Estimates, from a fitted model

Columns: ML-estimated volume per atom [Å³ per atom]; ML-estimated point of fusion [kelvins]
Ba₁.₈Sr₀.₂SnSb₂ | 36.2, 1365
Bi₂Cr | 24.8, 843
ScBaSe₂F | 23.5, 1713
K3RbEr2W3S11 | 26.1, 1306
strontium lithium nitridoaluminate | 11.58, 1935
MoNaCaHO₅ | 13.34, 1114
FeH6BrO4 | 10.84, 590
CrBa₂O₆Sb | 13.50, 2204
Re₃Na₂Se₆ | 22.4, 1202
MnS₃Br | 23.5, 768
CrZnS₂ | 18.93, 1581
hexagonal SmSbNb (#189) | 23.7, 1972
GdNi₀.₉₅O₃Pd₀.₀₅ | 10.96, 1793
CaPbO3 | 13.69, 1709
PdCoYbF₆ | 13.27, 1159
hexagonal SnTc₂ (#194) | 16.17, 1720
LaGa₃Cu₂ | 17.69, 1247
CsPBr₂O₂ | 27.3, 604
Nd₀.₆La₁.₄O₃ | 16.52, 2435
Tb₃.₃₅CoMg₁.₆₅ | 25.9, 961
ZrTe2Br12 | 34.7, 527
RbNi3P3O11 | 12.00, 1562
Fe₂SI₂O₃ | 21.9, 931
BaTa4O11 | 13.16, 1933